Surrogate-model predictions

crystal  theory  remark  work of separation [J/m2]
tetragonal Pd₄S(100) on top of orthorhombic Ta₃N₅(110)  ML-predicted r2SCAN+rVV10  this method failed a lab check: work of separation  2.1
monoclinic V₂O₅(001) on top of 4H SiC(0001)A  ML-predicted r2SCAN+rVV10  -  2.2
cubic Ag₂O(110) on top of rhombohedral KNdTe₂(101̄4)  ML-predicted r2SCAN+rVV10  -  1.4
cubic TiN(100) on top of tetragonal Ba₃In₂O₆(001)  ML-predicted r2SCAN+rVV10  this method failed a lab check: work of separation  1.4
TiN(001) coating on Mo₂N(101)  ML-predicted r2SCAN+rVV10  this method has passed no lab check, and failed one on pairs that react  2.8
hexagonal Hf(101̄1) on top of tetragonal TaP(101)  ML-predicted r2SCAN+rVV10  -  5.1
Pm-3m HoRh(110) on R-3m PtCoO2(0001)  ML-predicted r2SCAN+rVV10  -  5.3
hexagonal Ti(0001) on top of orthorhombic Cs₂P₃(001)  ML-predicted r2SCAN+rVV10  this method failed a lab check: work of separation  0.4
WC-type MoP(0001) on top of cubic V₃Sb(111)  ML-predicted r2SCAN+rVV10  -  4.9
P4/nmm TaMoN(001) on P-6m2 TaN(10-10)  ML-predicted r2SCAN+rVV10  -  1.5
I4/mmm NbPd3(101) on Im-3m Nb(100)  ML-predicted r2SCAN+rVV10  -  4.7
cubic SrHg(110) on top of cubic GaAs(100)  ML-predicted r2SCAN+rVV10  this method failed a lab check: work of separation  1.5
cubic LaSn₃(111) on top of hexagonal V₂AlC(0001)  ML-predicted r2SCAN+rVV10  -  3.2
Pm-3m Sc3InN(110) on Pm-3n Nb3Ge(110)  ML-predicted r2SCAN+rVV10  -  3
hexagonal TaB₂(101̄2) on top of rhombohedral RbLaS₂(101̄4)  ML-predicted r2SCAN+rVV10  this method failed a lab check: work of separation  1.5
Im-3m Ta(111) on Fm-3m Rb2O(111)  ML-predicted r2SCAN+rVV10  this method failed a lab check: work of separation  2.1
Fm-3m Co(111) on Fm-3m ZrC(100)  ML-predicted r2SCAN+rVV10  -  2.9
cubic Nb₃Al₂C(110) on top of hexagonal Zr₅Si₃(101̄0)  ML-predicted r2SCAN+rVV10  -  3.6
CsCl-type TmTl(100) on top of orthorhombic SiS₂(110)  ML-predicted r2SCAN+rVV10  this method failed a lab check: work of separation  2
P31c Ge3N4(10-10) on Pnma ScAlO3(100)  ML-predicted r2SCAN+rVV10  -  1.5
orthorhombic Ti₆Ge₅(010) on top of SnSe(010) (Cmcm)  ML-predicted r2SCAN+rVV10  this method failed a lab check: work of separation  1.1
cubic GaSb(110) on top of cubic CaSe(100)  ML-predicted r2SCAN+rVV10  -  0.4
P63/mmc Sc2O2S(0001) on Fm-3m LaP(100)  ML-predicted r2SCAN+rVV10  -  0.7
hexagonal LaZn₅(0001) on top of hexagonal Hf(0001)  ML-predicted r2SCAN+rVV10  -  3.9
tetragonal CuAl₂(110) on top of orthorhombic SrNbO₃(010)  ML-predicted r2SCAN+rVV10  -  1.9
Mg(0001) coating on VC(110)  ML-predicted r2SCAN+rVV10  this method has passed no lab check, and failed one on pairs that react  3.2
Fm-3m Pd(100) on Pm-3m YbHg(100)  ML-predicted r2SCAN+rVV10  -  3.8
tetragonal NbAs(001) on top of tetragonal Hf₃Ge₂(110)  ML-predicted r2SCAN+rVV10  -  4.2
Ni(111) coating on N-ended tungsten carbide-structured TaN(0001)  ML-predicted r2SCAN+rVV10  this method has passed no lab check, and failed one on pairs that react  3.7
trigonal Ta₂C(0001) on top of α-Ti₃SiC₂(0001)  ML-predicted r2SCAN+rVV10  -  6.1
Pm-3m MgAg(110) on Pmn21 AgCd2GaS4(100)  ML-predicted r2SCAN+rVV10  this method failed a lab check: work of separation  1.2
orthorhombic Hf₃AlN(001) on top of cubic LaPd₃(110)  ML-predicted r2SCAN+rVV10  -  3.8